Predictions of a model fitted to DFT for real and hypothetical materials (not simulated directly):

According to ML-r²SCAN shifted to the HSE06 gap, MgSiTeO6 [No. 163] has a refractive index extrapolated to infinite wavelength of 1.80.

According to ML-r²SCAN+rVV10 shifted to the HSE06 gap, NaCdAlSe4 [No. 82] has a refractive index extrapolated to infinite wavelength of 2.38.

At the ML-r²SCAN shifted to the HSE06 gap level, SrZnO2 [No. 152] shows a refractive index extrapolated to infinite wavelength of 1.83.

According to ML-r²SCAN shifted to the HSE06 gap, HC(NH2)2GeI3 [No. 38] has a refractive index extrapolated to infinite wavelength of 2.55.

According to ML-r²SCAN+rVV10 shifted to the HSE06 gap, NH4Al(GeO3)(OH)2 [No. 62] has a refractive index extrapolated to infinite wavelength of 1.597.

At the ML-r²SCAN shifted to the HSE06 gap level, Ca2Ag2Sb2RuS2O7 [No. 25] shows a refractive index extrapolated to infinite wavelength of 2.46.

According to ML-r²SCAN shifted to the HSE06 gap, Ca2SnS4 [No. 227] has a refractive index extrapolated to infinite wavelength of 2.31.

According to ML-r²SCAN+rVV10 shifted to the HSE06 gap, SrCa2As2 [P21212] has a refractive index extrapolated to infinite wavelength of 2.71.

According to ML-r²SCAN+rVV10 shifted to the HSE06 gap, Zn3MnTe4 [No. 215] has a refractive index extrapolated to infinite wavelength of 2.69.

According to ML-r²SCAN+U shifted to the HSE06 gap, Na3NiCu3O8 [R-3m] has a refractive index extrapolated to infinite wavelength of 2.48.

At the ML-r²SCAN+rVV10 shifted to the HSE06 gap level, K3SnIrCl8 [Pmn21] shows a refractive index extrapolated to infinite wavelength of 1.82.

At the ML-r²SCAN+rVV10 shifted to the HSE06 gap level, C9H13IrO4 [No. 9] shows a refractive index extrapolated to infinite wavelength of 1.78.

At the ML-r²SCAN shifted to the HSE06 gap level, Ba2Na2Si5Ag2Bi4O20 [No. 46] shows a refractive index extrapolated to infinite wavelength of 1.90.

According to ML-r²SCAN shifted to the HSE06 gap, La2CaO4 [No. 64] has a refractive index extrapolated to infinite wavelength of 1.97.

At the ML-r²SCAN shifted to the HSE06 gap level, Al8InGaSb5N5 [P213] shows a refractive index extrapolated to infinite wavelength of 3.07.

At the ML-r²SCAN+rVV10 shifted to the HSE06 gap level, C4H10BClN2O [No. 2] shows a refractive index extrapolated to infinite wavelength of 1.62.